According to ML-DFT-r2SCAN, the (01$\bar{1}$) surface of Lu$_{3}$Ga$_{3}$SiO$_{11}$ in P$\bar{1}$, #2 has a predicted surface bandgap E$_{g}$ of 3.55 eV.

According to ML-DFT-r2SCAN, the hafnium titanium nitride HfTi$_{2}$N$_{4}$ in Cmcm, #63 has a Θ$_{D}$ of 714 K.

At the ML-r²SCAN+rVV10 shifted to the HSE06 gap level, the tantalum iodide TaI$_{4}$ in C2/m, #12 shows a predicted E$_{onset}$ − E$_{g}$ of 0.198 eV.

At the ML-r²SCAN+rVV10 level, Zn2In4Ga4Te5Pd3 in I4/mmm shows a worst-axis resistivity scaling figure of merit ρ$_{0}$ × λ of 87 ×10⁻¹⁶ Ω m².

At the ML-DFT-HSE06 level, C10H10Ag3Ta3O12S2 in Pc shows a predicted minimum direct band gap of 3.27 eV.

At the ML-r²SCAN+U level, SrTi2(P2O7)2 in C2/c shows a D$_{calc}$ of 3.31 g/cm³.

According to ML-r²SCAN+U+rVV10 shifted to the HSE06 gap, Mn$_{2}$GeBr$_{6}$Cl$_{2}$ in P$\bar{3}$, #147 has a RI at 589 nm (polarization ⊥ c) of 2.12.

At the ML-DFT-r2SCAN level, Mg$_{3}$Al$_{8}$Cr$_{6}$Ga$_{5}$Ag$_{6}$ in P4mm, #99 shows a resistivity–mean free path product along the best axis of 16.6 ×10⁻¹⁶ Ω m².